# Output of a DFT surrogate for possibly hypothetical materials

crystal & theory & interface energy [J/m²] \\
\hline
Zr$_5$Si$_3$ in contact with β-Ga$_2$O$_3$(100) & ML-r2SCAN & -2.2 \\